Learned estimates of DFT results for known or invented materials (not simulated directly)

* Ti2In2BiAsSe8 (P2_1/m): ML-HSEsol high-frequency relative permittivity 11.8
* CaBe26Si4P18 (P2_1/c): ML-r²SCAN high-frequency relative permittivity 11.0
* Ge2N2Te (Cmc2_1): ML-r²SCAN high-frequency relative permittivity 7.11
* Na3TlY4Se2S6 (R-3m): ML-r²SCAN high-frequency dielectric constant ε∞ (r2SCAN) 5.42
* LaLiTeSe (P2_1): ML-HSE06 high-frequency relative permittivity 6.65
* AlGaVCl6 (P312): ML-r²SCAN+U and HSE06 high-frequency relative permittivity 3.27
* GdCuI3 (R-3c): ML-HSE06 high-frequency relative permittivity 5.00
* TiGeO3 (C2/c): ML-r²SCAN+U and HSE06 high-frequency relative permittivity 5.22
* TlSbS2 (C2/c): ML-r²SCAN and PBEsol+U high-frequency relative permittivity 9.6
* Ba4CaSnGeO10 (R-3m): ML-r²SCAN high-frequency relative permittivity 4.20
* AgPS2 (R-3m): ML-r²SCAN high-frequency dielectric constant ε∞ (r2SCAN) 12.3
* K3Li4Lu7RuO16 (R3m): ML-HSE06 high-frequency relative permittivity 3.50
* Ca2Mg(CO3)3 (C222_1): ML-r²SCAN high-frequency relative permittivity 2.65
* CdAsO2Cl (P2_1/m): ML-r²SCAN high-frequency dielectric constant ε∞ (r2SCAN) 4.04
* Cu3Nb2O8 (P-1): ML-r²SCAN and HSE06 high-frequency relative permittivity 4.64
* Ba3AcB4SbO9 (P63/mmc): ML-HSE06 high-frequency relative permittivity 3.72
* Sc3SbO7 (Pm): ML-HSE06 high-frequency relative permittivity 3.97
* GdGe26Si26Bi (R3m): ML-r²SCAN high-frequency dielectric constant ε∞ (r2SCAN) 14.4
* LiAl15MoW6O38 (P1): ML-HSE06 high-frequency relative permittivity 4.07
* Al4As2Se3 (P2/c): ML-r²SCAN high-frequency dielectric constant ε∞ (r2SCAN) 6.15
* InCrO4 (Cmmm): ML-r²SCAN+U and HSE06 high-frequency relative permittivity 6.91
* RbUCl6 (R-3): ML-r²SCAN high-frequency dielectric constant ε∞ (r2SCAN) 3.09
* PuGeO4 (I4_1/amd): ML-r²SCAN high-frequency dielectric constant ε∞ (r2SCAN) 4.76
* stillwellite-type BaBPO5: ML-HSE06 high-frequency relative permittivity 2.69
* Sr8Zn4SbAs3P4 (P1): ML-r²SCAN high-frequency relative permittivity 8.6
* Ca3GeO5 (I4/mcm): ML-r²SCAN high-frequency dielectric constant ε∞ (r2SCAN) 3.36
* CsMgTlAsPS6 (C2/c): ML-r²SCAN high-frequency dielectric constant ε∞ (r2SCAN) 4.63
* Li33Ti3AlGa3Sb19 (I-42m): ML-r²SCAN high-frequency dielectric constant ε∞ (r2SCAN) 10.0
* K2Ti(IO3)6 (Pmn2_1): ML-PBEsol+U high-frequency relative permittivity 4.43
* Hf2Zn3Hg3Se11 (R-3): ML-r²SCAN high-frequency dielectric constant ε∞ (r2SCAN) 9.2
* CaIn2O4 (I4_1/a): ML-HSE06 high-frequency relative permittivity 3.67
* YAlFe2B4O12 (R32): ML-HSE06 high-frequency relative permittivity 3.54